Machine-learning estimates, not calculations

crystal	theory	remark	reversible work per unit area to separate the interface into two free surfaces [J/m^2]
Cd(0001) coating on W₂B(101)	ML-estimated r²SCAN+rVV10	this method has passed no lab check, and failed one on pairs that react	2.45